# Surrogate-model predictions for possibly hypothetical materials (not simulated directly)

We ran ML-r2SCAN with HSE06 band edges on H at an interstitial site in Cu$_{2}$In$_{2}$Se$_{3}$S (space group C2) (optimal growth conditions for forming the defect) (remark: further charges may be stable) and found that its defect formation energy E^f for a mid-gap Fermi level is 1.37 eV.

When the junction between Mg$_{0.0625}$Zn$_{0.9375}$Te and In$_{0.1875}$Ga$_{0.8125}$P$_{0.125}$Sb$_{0.875}$ on In$_{0.375}$Ga$_{0.625}$As(001) is calculated with ML-HSE06+SOC (remark: this method failed a lab check), the CBO (In$_{0.1875}$Ga$_{0.8125}$P$_{0.125}$Sb$_{0.875}$ − Zn$_{0.9375}$Mg$_{0.0625}$Te) is -0.59 eV.

We ran ML-DFT-r2SCAN on a dilute Sb solute in Mn (space group P4132) and found that its ΔH$_{sol}$ (elemental solute reference) is -0.15 eV.

When a-Se-As-Sb-Si-Te (16 at.% As, 11 at.% Sb, 10 at.% Si and 10 at.% Te, balance Se) is calculated with ML-r2SCAN+D3 (remark: a learned potential made the glass), the ΔE$_{f}$ is -0.15 eV atom⁻¹.

When Rb$_{3}$Bi$_{5}$Cu$_{2}$S$_{10}$ (space group Pnnm) is calculated with ML-r2SCAN+rVV10, the effective hole mass is 1.62 m₀.

When La2Zn23Cu3Ag18Sn3 (space group P1) is calculated with ML-DFT-r2SCAN, the bulk modulus B is 92 GPa.

We ran ML-DFT-PBEsol on ScHf$_{2}$Zn$_{3}$ (space group P4/mmm) and found that its bulk modulus B is 109 GPa.

We ran ML-r2SCAN+rVV10 on Na3Sr2H10C10O15 (space group P-1) and found that its effective hole mass is 10.8 m₀.

When Hg2ZnS3 (space group Cmc21) is calculated with ML-r2SCAN+rVV10, the estimated bandgap is 0.64 eV.

When the Sb (01$\bar{1}$2)/SnS monolayer junction is calculated with ML-r2SCAN+rVV10 with HSE06 band edges (remark: this method failed a lab check), the Schottky barrier Φ$_{n}$ is 1.06 eV.

When HfNb$_{4}$O$_{8}$ (space group Cmce) is calculated with ML-r2SCANh, the estimated bandgap is 1.47 eV.

When an As-for-Sb substitution in Sb$_{2}$Te$_{3}$ (antimony tritelluride) (space group R$\bar{3}$m) is calculated with an ML model of the study of a defect (r2SCAN+rVV10, against HSE06's band edges) (remark: further charges may be stable), the defect formation energy at mid-gap under the most favorable growth conditions is 0.06 eV.

We ran ML-r2SCAN+rVV10 on a-As-Si-In (15 at.% Si and 6 at.% In, balance As) (remark: a learned potential made the glass) and found that its density is 4.59 g/cm3.

When NaBaPoBr (space group P4/nmm) is calculated with ML-DFT-r2SCAN (remark: without LO-TO splitting), the highest Γ-point phonon frequency is 151 cm⁻¹.

When the Ir$_{2}$Si (010)/AlInN$_{2}$ (100) [wurtzite (11-20)] interface is calculated with ML-r2SCAN+rVV10 with HSE06 band edges (remark: this method failed a lab check), the Schottky barrier Φ$_{n}$ is 0.55 eV.

We ran ML-DFT-r2SCAN on a-Ga$_{30.3}$Sc$_{11.8}$O$_{47.5}$N$_{10.4}$ (remark: a learned potential made the glass) and found that its ΔE$_{f}$ is -2.27 eV atom⁻¹.